At the ML-r2SCAN+rVV10 with HSE06 band edges level, tetragonal Zr5Te4(110)/cubic Gd2O3(110) (remark: this method failed a lab check; 4f levels left out) shows an electron injection barrier of 1.19 eV. According to ML-r2SCAN+rVV10 with HSE06 band edges, P-6m2 MoC(11-20) on R-3m NaN3(01-12) (remark: this method failed a lab check) has an electron injection barrier of 2.13 eV. According to ML-r2SCAN+rVV10 with HSE06 band edges, I41md TaP(001) on Fddd Ag2SO4(001) (remark: this method failed a lab check) has an electron injection barrier of 0.66 eV. At the ML-r2SCAN+rVV10 with HSE06 band edges level, tetragonal NbP(001)/rhombohedral Ga2O3(01-12) (remark: this method failed a lab check) shows an electron injection barrier of 0.74 eV. At the ML-r2SCAN+rVV10 with HSE06 band edges level, tetragonal RuO2(110)/orthorhombic MgGeN2(010) (remark: this method failed a lab check) shows an electron injection barrier of 2.64 eV. According to ML-r2SCAN+rVV10 with HSE06 band edges, hexagonal ZrNi3(10-10)/tetragonal BaHfN2(001) (remark: this method failed a lab check) has an electron injection barrier of 0.31 eV. According to ML-r2SCAN+rVV10 with HSE06 band edges, orthorhombic Ir2Si(010)/rhombohedral CuGaO2(01-12) (remark: this method failed a lab check) has an electron injection barrier of 1.13 eV. According to ML-r2SCAN+rVV10 with HSE06 band edges, cubic LaB6(111)/tetragonal CuGaTe2(103) (remark: this method failed a lab check) has an electron injection barrier of 0.78 eV.